ML-r²SCAN+rVV10 with HSE06 band edges gives a tetragonal Ba₂HfS₄(001)/cubic BN(100) stack a VBO (Ba₂HfS₄ − BN) of -0.6 eV.